{"compound": "HfSiS/molybdenum disulfide monolayer contact", "method": "ML-r2SCAN+rVV10", "work of adhesion W_adh for rigid separation [J/m²]": 0.3}
{"compound": "vanadium disulfide/palladium disulfide monolayer contact", "method": "ML-r2SCAN+rVV10", "work of adhesion W_adh for rigid separation [J/m²]": 0.3}